Rough figures, taken from calculations and perturbed at random

Calculations on Ca on Ga's site next to a vacancy of Ga in wurtzite GaN (space group P63mc) with approximate HSE06 hybrid DFT (remark: the host may rearrange around Ca_Ga–v_Ga(-1); Ca_Ga–v_Ga can rearrange into a lower defect) yield a transition level above valence band (-1/-3) of 1.88 eV.